Calculated results with some random noise added

We ran approximate HSE06 on the aluminum-nitrogen pair (AlGe–NO) in alpha-quartz GeO<sub>2</sub> (P3<sub>1</sub>21, #152) (remark: Al_Ge–N_O(+2) has rearranged away from the named sites; the host may rearrange around Al_Ge–N_O(+2)) and found that its trap level E<sub>t</sub> − E<sub>v</sub> (+/2+) is 1.13 eV. When the silicon-vacancy pair (SiLa–VO) in hexagonal La<sub>2</sub>O<sub>3</sub> is calculated with approximate HSE06, the trap level E<sub>t</sub> − E<sub>v</sub> (+/2+) is 4.53 eV. We ran approximate HSE06 on the indium-titanium pair (InHf–TiHf) in monoclinic HfO<sub>2</sub> (P2<sub>1</sub>/c, #14) and found that its binding energy E<sub>b</sub> for In<sub>Hf</sub>′ + Ti<sub>Hf</sub>′ → (In<sub>Hf</sub>-Ti<sub>Hf</sub>)′′ (energy released on pairing) is -0.51 eV. We ran approximate HSE06 on the germanium-silicon pair (GeIn–SiIn) in bixbyite In<sub>2</sub>O<sub>3</sub> and found that its binding energy E<sub>b</sub> for Fermi energy at the conduction band edge (energy released on pairing) is 0.09 eV. When the phosphorus-phosphorus pair (PC–PC) in 4H-SiC is calculated with approximate HSE06, the binding energy E<sub>b</sub> for P<sub>C</sub><sup>•</sup> + P<sub>C</sub><sup>•</sup> → (P<sub>C</sub>-P<sub>C</sub>)<sup>••</sup> (energy released on pairing) is -0.51 eV. When the nitrogen-hydrogen pair (N<sub>B</sub>–H<sub>i</sub>) in h-BN is calculated with approximate HSE06 (remark: some electrons of N_B–H_i(-3) may be the host's own; N_B–H_i(-3) may not be converged), the trap depth E<sub>c</sub> − E<sub>t</sub> (3−/2−) is -0.07 eV. When migration of the tungsten interstitial in monoclinic aluminum oxide (Al<sub>2</sub>O<sub>3</sub>) (C2/m, #12) (θ-phase, +2 charge state, unpaired electrons: 2) is calculated with approximate r2SCAN, the E<sub>m</sub> along [0 1 0] is 1.23 eV. When C on N's site next to Mn on Ga's site in wurtzite GaN (P63mc) is calculated with approximate HSE06, the binding energy E<sub>b</sub> for C<sub>N</sub>′ + Mn<sub>Ga</sub><sup>•</sup> → (C<sub>N</sub>-Mn<sub>Ga</sub>)<sup>×</sup> (energy released on pairing) is 1.17 eV. We ran approximate HSE06 on interstitial fluorine (F<sub>i</sub>) in alpha-CaF<sub>2</sub> (remark: the host may rearrange around F_i(+1)) and found that its trap level E<sub>t</sub> − E<sub>v</sub> (0/+) is 1.14 eV. We ran approximate HSE06 on Al on Zn's site next to Cu on Zn's site in wurtzite ZnO (P63mc) and found that its binding energy E<sub>b</sub> for Fermi energy at the conduction band edge (energy released on pairing) is 0 eV. We ran approximate HSE06 on the phosphorus-hydrogen pair (P<sub>Si</sub>–H<sub>i</sub>) in zircon-type HfSiO<sub>4</sub> and found that its binding energy E<sub>b</sub> for P<sub>Si</sub><sup>•</sup> + H<sub>i</sub><sup>•</sup> → (P<sub>Si</sub>-H<sub>i</sub>)<sup>••</sup> (energy released on pairing) is -0.54 eV. We ran approximate HSE06 on the carbon-phosphorus pair (CN–PSi) in orthorhombic Si<sub>2</sub>N<sub>2</sub>O (Cmc2<sub>1</sub>, #36) and found that its binding energy E<sub>b</sub> for neutral pair from neutral constituents (energy released on pairing) is 4.46 eV.